ML estimates for known or invented materials (not simulated directly).

compound & functional & remark & interfacial work of separation [J m⁻²] \\
\hline
LaCuOSe(100)/PdS$_2$(001) junction & ML-r²SCAN+rVV10 & this method failed a lab check & 0.57 \\
BaCu$_4$S$_3$(010)/TiC(100) junction & ML-r²SCAN+rVV10 & this method failed a lab check & 0.74 \\
TaSb$_2$(001)/Cu$_3$Ge(001) junction & ML-r²SCAN+rVV10 & this method failed a lab check & 2.54 \\
Nb$_2$Se(100)/ZrSiO$_4$(110) junction & ML-r²SCAN+rVV10 & this method failed a lab check & 0.84 \\
RbF(100)/BaZrO$_3$(100) junction & ML-r²SCAN+rVV10 & this method failed a lab check & 1.57 \\
Fm-3m LiF(100) on P3221 SiO2(10-11), fit 3 & ML-r²SCAN+rVV10 & this method failed a lab check & 1.27 \\
Zr$_3$AlN(010)/Np(001) junction & ML-r²SCAN+rVV10 & this method failed a lab check & 3.61 \\
P42/mnm MgH2(101) on I-42d CuAlSe2(101) & ML-r²SCAN+rVV10 & this method failed a lab check & 0.83 \\